ML estimates for materials that may not exist (not first-principles results):

When hexagonal Ba3GaN3 (#176) (calculated at 300 K) is calculated with ML-DFT (r2SCAN), the median relaxation time τ of the heat carriers is 14.4 ps.
We ran ML-r2SCAN + SOC on monoclinic CaGeSe2 (#15) and found that its conduction band spin-splitting energy is 0.0 meV.